Estimated by a model fitted to DFT

cobalt (100) (Fm-3m)/potassium lanthanum sulfide (10-14) (R-3m) by ML-estimated r²SCAN+rVV10 (remark: this method failed a lab check: work of separation) => work of separation 1.2 J m-2
indium (001) (I4/mmm)/aluminum (111) (Fm-3m) by ML-estimated r²SCAN+rVV10 => work of separation 1.3 J m-2
I4/mmm TiH2(101) on P2/c InNbO4(010) by ML-estimated r²SCAN+rVV10 (remark: this method failed a lab check: work of separation) => work of separation 1.6 J m-2
Fm-3m CoSi2(110) on C2/c LuNbO4(010) by ML-estimated r²SCAN+rVV10 (remark: this method failed a lab check: work of separation) => work of separation 0.7 J m-2
P3121 Te(10-10) on R-3m RbLuO2(0001) by ML-estimated r²SCAN+rVV10 => work of separation 0.4 J m-2
beryllium (10-11) (P6<sub>3</sub>/mmc)/Ti<sub>3</sub>O (10-10) (P-31c) by ML-estimated r²SCAN+rVV10 => work of separation 3.1 J m-2
tungsten mononitride (0001) (P-6m2)/lanthanum tristannide (100) (Pm-3m) by ML-estimated r²SCAN+rVV10 => work of separation 3.5 J m-2
titanium disulfide (0001) (P-3m1)/scandium oxysulfide (0001) (P6<sub>3</sub>/mmc) by ML-estimated r²SCAN+rVV10 => work of separation 0.5 J m-2